Surrogate-model predictions

| compound | theory | remark | result |
|---|---|---|---|
| Fm3̄m Fe₃Al(100) grown on P6₃/mmc Sr(101̄1) | estimated r2SCAN+rVV10 | - | work per unit area to separate the interface into two free surfaces 1.81 J/m² |
| I4/m Ti₄O₅(101) grown on P2₁/m Ta₂Se₃(101̄) | estimated r2SCAN+rVV10 | - | work per unit area to separate the interface into two free surfaces 1.76 J/m² |
| Pm3̄m PrMg(111) grown on Pm3̄m PrCd(110) | estimated r2SCAN+rVV10 | - | work per unit area to separate the interface into two free surfaces 1.9 J/m² |
| P6₃/mmc Hf(0001) grown on R3̄c GaF₃(101̄4) | estimated r2SCAN+rVV10 | this method failed a lab check: work of separation | work per unit area to separate the interface into two free surfaces 3.53 J/m² |
| I4/mcm Co₂B(110) grown on Pnma TiSi(001) | estimated r2SCAN+rVV10 | - | work per unit area to separate the interface into two free surfaces 3.84 J/m² |
| CoAl(110) bonded to SrO(110) (rock salt type) | estimated r2SCAN+rVV10 | this method failed a lab check: a work of adhesion's change between two substrates | reversible work per unit area to separate the interface into two free surfaces 1.34 J/m² |
| Pm-3n V3Ge(100) on I4/mcm Pt3Ge(101) | estimated r2SCAN+rVV10 | - | work per unit area to separate the interface into two free surfaces 4.25 J/m² |
| Fd3̄m LuRh₂(110) grown on Cmc2₁ Si₂N₂O(110) | estimated r2SCAN+rVV10 | this method failed a lab check: work of separation | work per unit area to separate the interface into two free surfaces 2.5 J/m² |
| I4̄2d AgInSe₂(110) grown on F4̄3m CdSe(110) | estimated r2SCAN+rVV10 | - | work per unit area to separate the interface into two free surfaces 0.85 J/m² |
| I4₁/amd GdVO₄(100) grown on P3₁21 BiPO₄(101̄0) | estimated r2SCAN+rVV10 | - | work per unit area to separate the interface into two free surfaces 1.35 J/m² |
| P2/c InNbO₄(110) grown on R3̄ MnTiO₃(101̄4) | estimated r2SCAN+rVV10 | - | work per unit area to separate the interface into two free surfaces 1.84 J/m² |
| Fdd2 Y₃Ge₅(001) grown on R3̄m Cs₂O(101̄4) | estimated r2SCAN+rVV10 | this method failed a lab check: work of separation | work per unit area to separate the interface into two free surfaces 0.86 J/m² |